Machine-learning estimates, not calculations

[surrogate r²SCAN+rVV10] Fm-3m Ir(100) on P63/mmc Hf(10-10): work of separation (WoS) = 6.66 J/m2
[surrogate r²SCAN+rVV10] Fe(110)/GaPO4(0001) interface (remark: this method failed a lab check: work of separation): work of separation (WoS) = 1.93 J/m2
[surrogate r²SCAN+rVV10] PdAs2(100)/Ti3AlC(100) interface: work of separation (WoS) = 2.97 J/m2
[surrogate r²SCAN+rVV10] La2GeI2(0001)/AlSb(111)B interface: work of separation (WoS) = 0.22 J/m2
[surrogate r²SCAN+rVV10] CsCuO(100)/Sr3SiO(010) interface: work of separation (WoS) = 0.79 J/m2
[surrogate r²SCAN+rVV10] Ca(001)/LaScO3(001) (remark: this method failed a lab check: a work of adhesion's change between two substrates): interfacial cleavage energy = 1.22 J/m2
[surrogate r²SCAN+rVV10] P63/mmc Re(0001) on Pm-3m TaIr3(100): work of separation (WoS) = 5.88 J/m2
[surrogate r²SCAN+rVV10] Cmcm NbB(010) on Pnma YCuS2(100) (remark: this method failed a lab check: work of separation): work of separation (WoS) = 1.72 J/m2